# Machine-learning estimates for known or invented materials

In0.375Ga0.625As/In0.1875Al0.5Ga0.3125As on InP(110) by ML-HSE06+SOC (remark: this method failed a lab check) => electron barrier from the first layer into the second 0.5 eV
junction between Ga0.3125In0.6875As and In0.25Al0.125Ga0.625As, pseudomorphic on InP(001) by ML-HSE06+SOC (remark: this method failed a lab check) => electron barrier from the first layer into the second 0.3 eV
In0.5Ga0.5As/In0.25Al0.75P0.5Sb0.5 on InP(110) by ML-HSE06+SOC (remark: this method failed a lab check) => electron barrier from the first layer into the second 0.8 eV
junction between Hg0.5Mg0.5S0.5625Se0.4375 and In0.25Al0.5625Ga0.1875As, pseudomorphic on InP(001) by ML-HSE06+SOC (remark: this method failed a lab check) => electron barrier from the first layer into the second 0.7 eV
In0.375Ga0.625As/Hg0.3125Cd0.1875Mg0.5S0.3125Se0.6875 on AlP(001) by ML-HSE06+SOC (remark: this method failed a lab check) => electron barrier from the first layer into the second -0.3 eV
junction between Ga0.875In0.125Sb and AlSb0.8125As0.1875, pseudomorphic on In0.875Al0.125P(001) by ML-HSE06+SOC (remark: this method failed a lab check) => electron barrier from the first layer into the second 0.0 eV
Cd0.625Mg0.375Te/In0.875Al0.125Sb on InAs0.1875Sb0.8125(001) by ML-HSE06+SOC (remark: this method failed a lab check) => electron barrier from the first layer into the second -0.6 eV
In0.1875Al0.0625Ga0.75As/In0.125Al0.875P on GaAs(001) by ML-HSE06+SOC (remark: this method failed a lab check) => electron barrier from the first layer into the second -0.1 eV